ML-r2SCAN+rVV10 predicts that WTe$_{2}$(001)/LaZn(111) (remark: this method failed a lab check) has an interface separation energy of 1.4 J/m^2.

ML-r2SCAN predicts that Ag$_{2}$HgGeS$_{4}$ [P1, #1] has a hole mass of 1.1 m_0.

an ML model of the study of a defect (r2SCAN+rVV10, against HSE06's band edges) predicts that silver substituting for antimony in BiSb$_{7}$Te$_{12}$ [C2/m, #12] (remark: further charges may be stable) has a defect formation energy at mid-gap under the most favorable growth conditions of 0.0 eV.

ML-RPBE gives the (210) surface of UAuGe [Pnma] an adsorption energy of CO calculated with the RPBE functional of -0.8 eV.

ML-r2SCAN gives Zr$_{3}$Al$_{3}$Si$_{16}$NiPt [P4/mmm, #123] a bulk modulus K of 125 GPa.

ML-r2SCAN predicts that amorphous SiO$_{2}$/HfO$_{2}$ with a mixed-oxide dipole layer (50% Li, 50% Y) (remark: a learned potential made the glass; this method failed a lab check; the HfO2 is largely crystalline) has a Vth change of -0.67 V.

ML-r2SCAN+rVV10 gives Nb$_{2}$Sb$_{4}$P$_{4}$Se$_{13}$ [R$\bar{3}$m, #166] an electron effective mass m* of 0.8 m_0.

ML-RPBE predicts that the (10-11) surface of NpAs2 [P6/mmm] has an adsorption energy of OH calculated with the RPBE functional of -0.8 eV.

ML-r2SCAN predicts that SrLaMgNbO$_{6}$ [Cm, #8] (remark: without LO-TO splitting) has a highest Γ-point phonon frequency of 786 cm^-1.

ML-r2SCAN gives CaMg$_{18}$TiV$_{3}$O$_{23}$ [Pmmm, #47] a modulus of rigidity (G) of 123 GPa.

ML-r2SCAN with HSE06 band edges gives interstitial hydrogen in MgGaF$_{5}$ [C222$_{1}$, #20] (under the most favorable growth conditions for the defect) (remark: further charges may be stable) a defect formation enthalpy with the Fermi energy at midgap of 0.3 eV.

ML-HSE06 gives Fe2Co2GeSbO10 [P23] a predicted band gap of 3.0 eV.

ML-r2SCAN gives InAs$_{3}$O$_{6}$ [P2$_{1}$3, #198] (temperature: 300) an average LTC at 300 K excluding isotope scattering, from r2SCAN Boltzmann transport calculations of 0.7 W m-1 K-1.

ML-r2SCAN predicts that the (011) surface of YbRhIn2 [Cmcm] has a work function φ of 3.6 eV.

an ML model of the study of a defect (r2SCAN, against HSE06's band edges) predicts that interstitial hydrogen in HgGa$_{2}$O$_{4}$ [C2/m, #12] (remark: further charges may be stable) has a defect formation energy at mid-gap under the most favorable growth conditions of 0.0 eV.

ML-r2SCAN predicts that Nb$_{3}$Au$_{2}$ on AlGaN$_{2}$(10$\bar{1}$0) has an energy per unit interface area of 1.1 J/m^2.

ML-HSE06 predicts that BaBiS [Pca2$_{1}$, #29] has a predicted band gap of 0.0 eV.

an ML model of a learned potential predicts that glassy Se$_{71}$Sb$_{18}$S$_{11}$ has a ρ$_{mass}$ of 4.5 g/cm3.

ML-HSE06 predicts that NaMg$_{6}$InO$_{8}$ [Fm$\bar{3}$m, #225] has a predicted band gap of 5.2 eV.

an ML model of a dielectric-dependent hybrid + spin-orbit coupling gives the β-Al$_{1.25}$In$_{0.5}$Ga$_{0.25}$O$_{3}$/β-(Al$_{0.75}$Ga$_{0.25}$)$_{2}$O$_{3}$ heterojunction (substrate: β-Ga$_{2}$O$_{3}$(010)) (remark: this method failed a lab check) a conduction band offset E$_{c}$(β-Al$_{1.5}$Ga$_{0.5}$O$_{3}$) − E$_{c}$(β-Al$_{1.25}$In$_{0.5}$Ga$_{0.25}$O$_{3}$) of 1.1 eV.

ML-r2SCAN gives a crystalline NiTc gate on a-Al$_{2}$O$_{3}$, interfacial oxygen 4.5 nm⁻² (remark: a learned potential made the glass; this method failed a lab check) an effective work function (EWF) of 5.2 eV.

ML-r2SCAN+rVV10 with HSE06 band edges gives the interface between Sn(100) and WO$_{3}$($\bar{1}$01) an n-SBH of 0.0 eV.

ML-r2SCAN+U and HSE06 gives MnZr$_{2}$GeO$_{6}$ [R3, #146] an ε$_{inf}$ of 4.7.

ML-HSE06 + spin-orbit coupling gives the AlAsSb (Sb content 56.25%)/In$_{0.3125}$Al$_{0.5625}$Ga$_{0.125}$As$_{0.4375}$Sb$_{0.5625}$ heterojunction (substrate: GaSb(001)) (remark: this method failed a lab check) a conduction band offset E$_{c}$(In$_{0.3125}$Al$_{0.5625}$Ga$_{0.125}$As$_{0.4375}$Sb$_{0.5625}$) − E$_{c}$(AlAs$_{0.4375}$Sb$_{0.5625}$) of -0.1 eV.